Estimates for ideal, clean interfaces

With ML-predicted r2SCAN+rVV10, we obtain for P3121 IrGe4(0001) on P63/mmc K3Sb(0001) (remark: this method failed a lab check: work of separation) a separation work of 1.18 J/m^2.